Compound, Symmetry, System, Method, Result
LiPN2, P42/mcm, -, ML-r2SCAN meta-GGA, "average lattice thermal conductivity κL at 300 K without isotope scattering (Boltzmann transport equation, r2SCAN) 48 W/(m K)"
rhombohedral potassium thallium rhenium sulfide K3TlRe4S10, "R3, rhombohedral", temperature: 300, ML-r2SCAN+rVV10, "average lattice thermal conductivity κL at 300 K without isotope scattering (Boltzmann transport equation, r2SCAN) 0.40 W/(m K)"
monoclinic Ge1 O3 Zn2, "P2_1, monoclinic", 300 K, ML-r2SCAN meta-GGA, kL (no isotope scattering) 3.4 W/(m K)
orthorhombic potassium lithium tantalum selenide K2LiTaSe4, "Fddd, orthorhombic", 300 K, ML-r2SCAN+rVV10, kL (no isotope scattering) 0.45 W/(m K)
monoclinic ordered Sn0.5Ge0.5Se0.125S0.875, "P2_1, monoclinic", temperature: 300, ML-r2SCAN meta-GGA, "average lattice thermal conductivity κL at 300 K without isotope scattering (Boltzmann transport equation, r2SCAN) 1.64 W/(m K)"
tetragonal Al4 Na5 Rh1 S14 Si2, "P4mm, tetragonal", 300 K, ML-r2SCAN+rVV10, kL (no isotope scattering) 0.87 W/(m K)
rhombohedral sodium dysprosium phosphide Na3DyP2, "R-3m, rhombohedral", -, ML-r2SCAN meta-GGA, "average lattice thermal conductivity κL at 300 K without isotope scattering (Boltzmann transport equation, r2SCAN) 2.02 W/(m K)"
monoclinic ordered AlSb0.5As0.5, "P2/m, monoclinic", 300 K, ML-r2SCAN+rVV10, kL (no isotope scattering) 30.1 W/(m K)
orthorhombic Ge1 Mg3 Te4, "Cmmm, orthorhombic", temperature: 300, ML-r2SCAN+rVV10, "average lattice thermal conductivity κL at 300 K without isotope scattering (Boltzmann transport equation, r2SCAN) 1.91 W/(m K)"
orthorhombic barium zirconium oxide Ba2ZrO4, "Pbam, orthorhombic", 300 K, ML-r2SCAN meta-GGA, kL (no isotope scattering) 3.5 W/(m K)
LiLuHgTeS4, R3m, at 300 K, ML-r2SCAN+rVV10, kL (no isotope scattering) 1.49 W/(m K)
monoclinic cesium molybdenum oxide CsMo3O8, "C2/c, monoclinic", 300 K, ML-r2SCAN+U, kL (no isotope scattering) 1.91 W/(m K)